Learned estimates of DFT results for possibly hypothetical materials

[ML-r2SCAN with HSE06 band edges] BeSiN2 [R-3m, no. 166], Be on the N site (Be_N), in the growth that favours it most (remark: further charges may be stable): defect formation energy at mid-gap = 4.7 eV
[ML-r2SCAN+rVV10 with HSE06 band edges] InBiSe3 [C2/m, no. 12], Se on the In site (Se_In), in the growth that favours it most (remark: further charges may be stable): defect formation energy at mid-gap = 0.9 eV
[ML-r2SCAN+rVV10 with HSE06 band edges] ZnMn2S3 [Cmc21, no. 36], vacant Mn site (Va_Mn), in the growth that favours it most (remark: further charges may be stable): defect formation energy at mid-gap = 1.0 eV
[ML-r2SCAN+rVV10 with HSE06 band edges] Sr2YBiSe5 [P-1, no. 2], Sn atom occupying a Bi lattice site (Sn_Bi), in the growth that favours it most (remark: further charges may be stable): defect formation energy at mid-gap = 0.4 eV
[ML-r2SCAN+rVV10 with HSE06 band edges] AgAlS2 [I-42d, no. 122], vacant Ag site (Va_Ag), in the growth that favours it most (remark: further charges may be stable): defect formation energy at mid-gap = -0.2 eV
[ML-r2SCAN with HSE06 band edges] Sr2P2S6 [P21/c, no. 14], N atom occupying a S lattice site (N_S), in the growth that favours it most (remark: further charges may be stable): defect formation energy at mid-gap = 1.6 eV
[ML-r2SCAN+rVV10 with HSE06 band edges] Cd3SeS2 [Fdd2, no. 43], N atom occupying a S lattice site (N_S), in the growth that favours it most (remark: further charges may be stable): defect formation energy at mid-gap = 3.0 eV
[ML-r2SCAN with HSE06 band edges] ordered In1.75Ga0.25O3 [C2/c, no. 15], F atom occupying an O lattice site (F_O), in the growth that favours it most (remark: further charges may be stable): defect formation energy at mid-gap = -1.5 eV
[ML-r2SCAN+rVV10 with HSE06 band edges] Sr3AlAs3 [Cmce], Si on Al's site, in the growth that favours it most (remark: further charges may be stable): defect formation energy at mid-gap = 0.4 eV
[an ML model of the study of a defect (r2SCAN, against HSE06's band edges)] SiC [R3m], Fe on Si's site (remark: further charges may be stable): E_form (mid-gap Fermi level, growth conditions favoring the defect) = 3.4 eV
[ML-r2SCAN with HSE06 band edges] Ba2GaNbO6 [Fm-3m, no. 225], K atom occupying a Ba lattice site (K_Ba), in the growth that favours it most (remark: further charges may be stable): defect formation energy at mid-gap = 0.0 eV
[ML-r2SCAN+rVV10 with HSE06 band edges] Ba2GaSiN [P21/m, no. 11], Mg atom occupying a Ga lattice site (Mg_Ga), in the growth that favours it most (remark: further charges may be stable): defect formation energy at mid-gap = 1.1 eV
[ML-r2SCAN with HSE06 band edges] Cs2CuCdInS4 [Cc], Cd vacancy, in the growth that favours it most (remark: further charges may be stable): defect formation energy at mid-gap = 0.8 eV
[ML-r2SCAN with HSE06 band edges] ordered ZnSe0.5S0.5 [R3m, no. 160], N atom occupying a Se lattice site (N_Se), in the growth that favours it most (remark: further charges may be stable): defect formation energy at mid-gap = 1.5 eV
[an ML model of the study of a defect (r2SCAN+rVV10, against HSE06's band edges)] BPH [Cm, no. 8], Se atom occupying a P lattice site (Se_P) (remark: further charges may be stable): E_form (mid-gap Fermi level, growth conditions favoring the defect) = 1.3 eV
[an ML model of the study of a defect (r2SCAN+rVV10, against HSE06's band edges)] Hg2CdTe2S [Cmc21], interstitial Br (remark: further charges may be stable): E_form (mid-gap Fermi level, growth conditions favoring the defect) = 1.3 eV
[ML-r2SCAN with HSE06 band edges] CuMgVO4 [Cmcm, no. 63], F atom occupying an O lattice site (F_O), in the growth that favours it most (remark: further charges may be stable): defect formation energy at mid-gap = 1.5 eV
[an ML model of the study of a defect (r2SCAN+rVV10, against HSE06's band edges)] Cd3ZnTe4 [I-42m], Sn on Te's site (remark: further charges may be stable): E_form (mid-gap Fermi level, growth conditions favoring the defect) = 1.9 eV
[ML-r2SCAN+rVV10 with HSE06 band edges] BaTe2F10 [C2/c, no. 15], La atom occupying a Ba lattice site (La_Ba), in the growth that favours it most (remark: further charges may be stable): defect formation energy at mid-gap = 0.7 eV
[ML-r2SCAN with HSE06 band edges] RhSbP [P21/c], C on P's site, in the growth that favours it most (remark: further charges may be stable): defect formation energy at mid-gap = 3.2 eV
[ML-r2SCAN with HSE06 band edges] ZnMo4O8(PO4)2 [I-42m, no. 121], vacant Mo site (Va_Mo), in the growth that favours it most (remark: further charges may be stable): defect formation energy at mid-gap = 4.2 eV
[ML-r2SCAN with HSE06 band edges] Pb3ZrTi2O9 [Pmm2, no. 25], U atom occupying a Pb lattice site (U_Pb), in the growth that favours it most (remark: further charges may be stable): defect formation energy at mid-gap = 0.0 eV
[an ML model of the study of a defect (r2SCAN+rVV10, against HSE06's band edges)] Sb2AsS2 [C2/m, no. 12], N interstitial (N_i) (remark: further charges may be stable): E_form (mid-gap Fermi level, growth conditions favoring the defect) = 2.8 eV
[an ML model of the study of a defect (r2SCAN, against HSE06's band edges)] MoO3 [P21/c, no. 14], N atom occupying an O lattice site (N_O) (remark: further charges may be stable): E_form (mid-gap Fermi level, growth conditions favoring the defect) = 3.4 eV